Rough figures, taken from calculations and perturbed at random

According to approximate HSE06, the 1NN complex of Y substituting for Hf with one C atom in place of a host O atom in o-HfO2 (Pca21) (remark: the host may rearrange around C_O–Y_Hf(+3)) has a +3/+1 ionization level above the VBM of 3.09 eV.